Rough figures, taken from calculations and perturbed at random

compound & symmetry & system & functional & remark & result \\
\hline
zinc-blende SZn & F-43m & vacancy–vacancy complex (V_S–V_Zn) & approximate DFT-HSE06 & - & binding energy (positive if they attract) (v_S(0) + v_Zn(-2) → v_S–v_Zn(-2)) 0.94 eV \\
beta-Ga₂O₃ & - & calcium–lithium complex (Ca_Ga–Liᵢ) & approximate DFT-HSE06 & - & transition level above valence band (+1/0) 0.67 eV \\
α-OSn & P4/nmm & potassium–vacancy complex (K_Sn–V_Sn) & approximate DFT-HSE06 & - & binding energy (positive if they attract) (K_Sn(-1) + v_Sn(-2) → K_Sn–v_Sn(-3)) 0.06 eV \\
HfO₄Zr & Pc & vacancy–hydrogen complex (V_Zr–Hᵢ), an ordered alloy & approximate DFT-HSE06 & the host may rearrange around v_Zr–H_i(+2); a lower state of v_Zr–H_i(+2) may be missing; v_Zr(0) can rearrange into a lower defect; the host may rearrange around v_Zr(0); v_Zr can rearrange into a lower defect & binding energy (positive if they attract) (v_Zr(0) + H_i(+1) + h⁺ → v_Zr–H_i(+2)) 1.27 eV \\
theta-Al₂O₃ & - & hafnium–vacancy complex (Hf_Al–V_Al) & approximate DFT-HSE06 & - & transition level above valence band (+1/0) 1.08 eV \\
monoclinic HfO₂ & P2₁/c & Pdᵢ migration, +2 charge state & approximate DFT-r2SCAN & - & migration barrier (within the (1 0 0) plane) 3.32 eV \\
wurtzite AlN & P63mc & Hf on Al's site next to interstitial H & approximate DFT-HSE06 & - & binding energy (positive if they attract) (Fermi level at the conduction band's bottom) 1.12 eV \\
zinc-blende AsGa & - & copper–zinc complex (Cu_Ga–Zn_Ga) & approximate DFT-HSE06 & - & binding energy (positive if they attract) (Cu_Ga(-1) + Zn_Ga(-1) → Cu_Ga–Zn_Ga(-2)) -0.21 eV \\